compound	method	remark	tensile modulus [GPa]
glassy indium-silicon-tellurium (6 at.% In, 42 at.% Si and 52 at.% Te)	ML-r²SCAN+rVV10	a learned potential made the glass	26.3
glassy In-Si-Al-O (cation ratio In:Si:Al = 38:33:29)	ML-r²SCAN+rVV10	a learned potential made the glass	99
amorphous Ti74Zr26 oxide	ML-r²SCAN+rVV10	a learned potential made the glass	129
amorphous As30Sb30Se40	ML-r²SCAN+rVV10	a learned potential made the glass	21.2
glassy nickel-germanium (55 at.% Ni and 45 at.% Ge)	ML-DFT-r2SCAN	a learned potential made the glass; the modulus is about 15% above a fully relaxed glass's	96
amorphous As44Ag30Ge26	ML-r²SCAN+rVV10	a learned potential made the glass	49.3
glassy Ta-Pb-Si-O (cation ratio Ta:Pb:Si = 68:20:12)	ML-r²SCAN+rVV10	a learned potential made the glass	68
amorphous Nb49Sb21Te30	ML-r²SCAN+rVV10	a learned potential made the glass	59
amorphous Co86Au8P6	ML-DFT-r2SCAN	a learned potential made the glass; the modulus is about 15% above a fully relaxed glass's	141
amorphous Te55Y45 oxide	ML-r²SCAN+rVV10	a learned potential made the glass	59
glassy tantalum-phosphorus-selenium (35 at.% Ta, 18 at.% P and 47 at.% Se)	ML-r²SCAN+rVV10	a learned potential made the glass	58
glassy tungsten-sulfur (15 at.% W and 85 at.% S)	ML-r²SCAN+rVV10	a learned potential made the glass	15.3
glassy Ti-Ga-Ge-O (cation ratio Ti:Ga:Ge = 69:27:4)	ML-r²SCAN+rVV10	a learned potential made the glass	117
glassy IZO (In:Zn = 81:19)	ML-r²SCAN+rVV10	a learned potential made the glass	107
amorphous Hf60Nb40 oxynitride with 15% N	ML-r²SCAN+rVV10	a learned potential made the glass	134
glassy germanium-phosphorus-selenium (55 at.% Ge, 27 at.% P and 18 at.% Se)	ML-r²SCAN+rVV10	a learned potential made the glass	56
amorphous Ta58Cu35Al7 oxide	ML-r²SCAN+rVV10	a learned potential made the glass	90
glassy Si/W-doped ZnO (15 cation % Si and 7 cation % W)	ML-r²SCAN+rVV10	a learned potential made the glass	83
amorphous Si55Zr19Al14Ca12 oxynitride with 19% N	ML-r²SCAN+rVV10	a learned potential made the glass	104
glassy indium-germanium-arsenic-sulfur (14 at.% In, 30 at.% Ge, 25 at.% As and 31 at.% S)	ML-r²SCAN+rVV10	a learned potential made the glass	44.2
glassy germanium-phosphorus-selenium (11 at.% Ge, 4 at.% P and 85 at.% Se)	ML-r²SCAN+rVV10	a learned potential made the glass	12.4
amorphous In71Sn29 oxide	ML-r²SCAN+rVV10	a learned potential made the glass	113
amorphous Ga24Ge25Se39S12	ML-r²SCAN+rVV10	a learned potential made the glass	40.1
glassy silicon-arsenic (73 at.% Si and 27 at.% As)	ML-r²SCAN+rVV10	a learned potential made the glass	79